Formula & Space group & Functional & √⟨v_F²⟩ [×10⁵ m/s] \\
\hline
orthorhombic GeHoPt & Pnma & ML-r2SCAN & 5.74 \\